Neural-network predictions for possibly hypothetical materials (not calculations)

Formula & Symmetry & Theory & Bulk modulus [GPa] \\
\hline
Ca4Zn4GaW3O17 & C2 & ML-r2SCAN+U & 143 \\
Y2Au4MgGe3 & P-4m2 & ML-r²SCAN & 103 \\
Al8Cr7W7Cl28O26 & Fmm2 & ML-r2SCAN+U & 53 \\
Cs$_2$Ti$_4$O$_9$ & #15 & ML-r2SCAN+U & 58 \\
Mg4Al4Pd5Pt8 & Pmmn & ML-r²SCAN & 169 \\
LaRu$_2$As$_2$ & #139 & ML-r²SCAN & 108 \\
Nb$_{19}$Si$_2$Ni$_9$Ag$_6$Ge$_3$ & #225 & ML-r²SCAN & 180 \\
Zr5Sc3SnN6 & R-3m & ML-r2SCAN+rVV10 & 192 \\